# Output of a DFT surrogate for materials that may not exist

When Ca2RhIrZn in Imm2 is calculated with ML-r2SCAN, the minimum unscreened plasma frequency is 3.25 eV.